README: all listed values are machine-learned estimates of what the stated method would give and should not be cited as calculations or measurements. Some random noise has been added.

In the surrogate r2SCAN+rVV10 description of Pt(111) deposited over an amount of Cl equivalent to 2/3 ML on scheelite-type SrMoO4(001) (remark: this method failed a lab check: a work of adhesion's change between two substrates), the separation energy per unit area (after relaxation, impurity kept on the side that minimizes the energy) is 0.3 J/m².
Turning to an interface between V3Si and SiGe(001) containing Te substituting for Si (remark: an idealized interface), the surrogate r2SCAN segregation energy (energy change on moving the dopant from inside the semiconductor to its most stable interface site) amounts to -1.8 eV.
If surrogate HSE06 is used for Ge containing Cd on the Ge sublattice and substitutional O as nearest neighbours, the resulting association energy (energy released on pairing, with all species neutral) is 1.99 eV.
We report the surrogate r2SCAN segregation energy (energy change on moving the dopant from inside the semiconductor to its most stable interface site) for the CaGe (CrB type)/Si(110) interface with the S_Si substitutional defect (remark: an idealized interface) as -2.8 eV.
This section concerns α-MoB-type MoB(112) coated with AgMg(110), with a sheet density of 1.1e15 Si atoms per cm² at the boundary (remark: not checked against measurements), whose work of separation (relaxed separated slabs minus the joined interface, per unit area, with the impurity on its preferred side) in surrogate r2SCAN is 1.5 J/m2.
